According to an ML model of a dielectric-dependent hybrid + spin-orbit coupling, the β-Al₀.₂₅In₀.₅Ga₁.₂₅O₃/β-(AlₓGa₁₋ₓ)₂O₃ (x = 0.125) heterojunction on a (010) β-Al₀.₅In₀.₅GaO₃ substrate (remark: this method failed a lab check) has an electron barrier from β-Al₀.₂₅In₀.₅Ga₁.₂₅O₃ into β-Al₀.₂₅Ga₁.₇₅O₃ of 0.39 eV.